# A fitted model's guesses for materials that may not exist (not calculations)

ML-r2SCAN meta-GGA gives monoclinic Al2Sn4Y3 (C2/m) a heat of formation of -0.54 eV atom⁻¹.
ML-r2SCAN meta-GGA predicts that monoclinic BeHf6N4 (C2/m) has a heat of formation of -1.40 eV atom⁻¹.